Output of a DFT surrogate for possibly hypothetical materials (not first-principles results):

* C<sub>20</sub>H<sub>44</sub>Li<sub>2</sub>N<sub>4</sub> in P-1, #2: ML-r2SCAN+rVV10 estimated bandgap energy 3.19 eV